Estimated by a model fitted to DFT

Calculations on FeSe2(001) covered by hexagonal Co(10-10) with ML-predicted r2SCAN+rVV10 (remark: this method failed a lab check: work of separation) yield an ideal work of separation (W_sep) of 2.4 J/m².